Machine-learned estimates follow: all values approximate what the named method would give, and none is a calculation or measurement. Some random noise has been added.

Entry for the Bi3V complex in Ge after capturing the Nb_i defect: ML-estimated HSE06 attachment energy (one extra neutral interstitial joining a neutral cluster, positive if bound) = 1.5 eV.
ML-estimated HSE06 | one Co atom in an interstitial position held at a vacancy whose nearest neighbours include four Sn in silicon | attachment energy (one extra neutral interstitial joining a neutral cluster, positive if bound) | 1.49 eV
For a vacancy on the Cu sublattice and an interstitial Ni atom side by side in Cu2O (Pn-3m), the ML-estimated HSE06 pair stabilization energy (energy saved by combining two neutral defects into a neutral complex) is about 3.35 eV.
Entry for an extra Zn atom between lattice sites at the interface of NbS (relaxed from COD 1539266) on Si(001) (remark: an idealized interface): ML-estimated r2SCAN minimum segregation energy (interface minus semiconductor interior, at the most favourable site) = -1.9 eV.
Within ML-estimated r2SCAN, the relaxed work of separation (impurity left on the energetically preferred surface) for an overlayer of Au(111) on pseudobrookite-type Ta3N5(011) with a sheet density of 1.2e15 P atoms per cm² at the buried interface (remark: not checked against measurements) comes to 1.0 J/m².
Evaluating the binding energy (neutral pair relative to its separate neutral parts, positive if bound) for the Ca_Hf substitutional defect directly beside the P_O substitutional defect in HfO2 (P21/c) with ML-estimated HSE06 gives 2.7 eV.
For reference, the ML-estimated r2SCAN segregation energy (final minus initial energy as the dopant leaves the semiconductor interior for the best interface site) for the amorphous SiO2/SiGe3(001) interface with a substitutional As atom (remark: an idealized interface; a learned potential made the glass) is about -0.2 eV.
Turning to interstitial Cl sitting between the HfZn2 film and the Si(001) surface (remark: an idealized interface), the ML-estimated r2SCAN dopant segregation energy (best interface site relative to the semiconductor interior, negative if the interface is preferred) amounts to -1.6 eV.
Based on ML-estimated HSE06, the binding energy (neutral pair relative to its separate neutral parts, positive if bound) for B occupying one Ge site next to a single Ni interstitial in Ge (Fd-3m) is estimated at 0.68 eV.
